Surrogate-model predictions

With ML-estimated r²SCAN+rVV10, we obtain for hexagonal Ta4AlC3(0001)/cubic ScPt3(111) an ideal work of separation of 4.92 J m⁻².

With ML-estimated r²SCAN+rVV10, we obtain for tetragonal PdHg(111)/half-Heusler TaRuSb(110) (remark: this method failed a lab check: work of separation) an ideal work of separation of 2.67 J m⁻².

Calculations on I4/mmm Sr2ZnN2(001) on Fm-3m GeTe(100) with ML-estimated r²SCAN+rVV10 yield an ideal work of separation of 0.63 J m⁻².

With ML-estimated r²SCAN+rVV10, we obtain for rhombohedral BaSnF6(10-10)/rhombohedral BaTiF6(10-10) an ideal work of separation of 0.91 J m⁻².

Calculations on tetragonal Ti2N(111)/rhombohedral KLuS2(10-14) with ML-estimated r²SCAN+rVV10 (remark: this method failed a lab check: work of separation) yield an ideal work of separation of 1.16 J m⁻².

With ML-estimated r²SCAN+rVV10, we obtain for tetragonal Pt3Ge(112)/tetragonal Zr3Si(110) an ideal work of separation of 5.14 J m⁻².

Calculations on tetragonal TiAl(001)/cubic RuS2(100) with ML-estimated r²SCAN+rVV10 (remark: this method failed a lab check: work of separation) yield an ideal work of separation of 4.58 J m⁻².

With ML-estimated r²SCAN+rVV10, we obtain for cubic RuAl(100)/tetragonal Nb21S8(110) an ideal work of separation of 5.56 J m⁻².